Estimated by a model fitted to DFT

Calculations on Cr(i) in the +2 charge state in 4H-SiC with ML-HSE06 yield a rate-limiting migration barrier of 3.17 eV.